Estimates for ideal, clean interfaces

At the ML-r²SCAN+rVV10 level, Pb2O3 (100) with a Mo (100) overlayer (remark: this method failed a lab check: work of separation) shows a work of separation of 3 J m-2.

At the ML-r²SCAN+rVV10 level, Zn2SnO4 (100) [spinel (110)] with an InGaSb2 (100) [zincblende (110)] overlayer shows a work of separation of 1.2 J m-2.

At the ML-r²SCAN+rVV10 level, SnSb2Te4 (0001) with a Pt (100) overlayer (remark: this method failed a lab check: work of separation) shows a work of separation of 2 J m-2.

At the ML-r²SCAN+rVV10 level, Pnma SrHfO3(010) on Fm-3m Rb2Te(110) shows a work of separation of 0.5 J m-2.